{"formula": "Mg2NbIn4Sn2Pt3", "sg": "I4/mmm, tetragonal", "xc": "ML-r2SCAN meta-GGA", "intraband plasma frequency [eV]": 3.89}
{"formula": "Ni2N", "sg": "P4/mmm, tetragonal", "xc": "ML-r2SCAN meta-GGA", "r2SCAN plasma frequency [eV]": 4.88}
{"formula": "CrNiSb2", "sg": "P-3m1, trigonal", "xc": "ML-r2SCAN meta-GGA", "intraband plasma frequency [eV]": 4.06}
{"formula": "Ca2NiSi3", "sg": "P6/mmm, hexagonal", "xc": "ML-r2SCAN meta-GGA", "intraband plasma frequency [eV]": 3.38}
{"formula": "Hf2TaAu", "sg": "P4/mmm, tetragonal", "xc": "ML-r2SCAN meta-GGA", "intraband plasma frequency [eV]": 5.08}
{"formula": "Zr3TiZn4", "sg": "P4/mmm, tetragonal", "xc": "ML-r2SCAN meta-GGA", "intraband plasma frequency [eV]": 1.71}
{"formula": "TiPt5P", "sg": "P4/mmm, tetragonal", "xc": "ML-r2SCAN meta-GGA", "intraband plasma frequency [eV]": 2.95}
{"formula": "SbTe2S6", "sg": "C2/m, monoclinic", "xc": "ML-r2SCAN+rVV10, from the Fermi surface", "average plasma frequency [eV]": 1.70}